Estimates for ideal, clean interfaces

At the ML-r2SCAN+rVV10 level, Im-3m Ta(100)/I4/mmm Bi2O2Se(112) (remark: this method failed a lab check: work of separation) shows a work of separation of 3.39 J/m².
According to ML-r2SCAN+rVV10, Pnma CoB(110)/Pm-3m VTc(100) has a work of separation of 5.52 J/m².
At the ML-r2SCAN+rVV10 level, P4_2/nmc ZrO2(100)/P6_3/mmc SrIn2P2(0001) shows a work of separation of 0.84 J/m².
At the ML-r2SCAN+rVV10 level, P-6m2 WC(10-10) on I4/mmm In(110) shows a work of separation of 2.14 J/m².
According to ML-r2SCAN+rVV10, Pm-3m NbIr3(111)/Pm-3m Ca3SnO(110) (remark: this method failed a lab check: work of separation) has a work of separation of 2.06 J/m².
At the ML-r2SCAN+rVV10 level, Pm-3m LuMg(111)/P6_3/mmc Tc(10-10) shows a work of separation of 3.98 J/m².
At the ML-r2SCAN+rVV10 level, R3m RbIO3(11-20)/Pnma Ca2Sn(100) shows a work of separation of 1.27 J/m².
According to ML-r2SCAN+rVV10, Pnnm PtGe2(110)/Cmcm ScGe2(021) has a work of separation of 1.77 J/m².
At the ML-r2SCAN+rVV10 level, I4/mmm TiGa3(001)/P-3m1 MgO2H2(0001) (remark: this method failed a lab check: work of separation) shows a work of separation of 0.44 J/m².
At the ML-r2SCAN+rVV10 level, P63/mmc Tc(10-11) on Pnma Co2Si(100) shows a work of separation of 5.07 J/m².
According to ML-r2SCAN+rVV10, R-3m Bi(01-12)/P-4m2 HgCdTe2(100) [zincblende (110)] (remark: this method failed a lab check: work of separation) has a work of separation of 0.39 J/m².
According to ML-r2SCAN+rVV10, C2/m TiO(001)/R-3m As(0001) has a work of separation of 1.63 J/m².
According to ML-r2SCAN+rVV10, Fm-3m Pt(111)/P4_132 Ta3Al2C(100) has a work of separation of 5.18 J/m².
At the ML-r2SCAN+rVV10 level, P4/nmm Ta2Se(001)/P6_3/mmc Lu(10-11) shows a work of separation of 1.84 J/m².
At the ML-r2SCAN+rVV10 level, Pm-3m HoRh(100)/Pm-3m NiAl(110) shows a work of separation of 3.56 J/m².
At the ML-r2SCAN+rVV10 level, Pnnm CuSe2(001)/P2_1/m Ir4Si5(001) shows a work of separation of 1.84 J/m².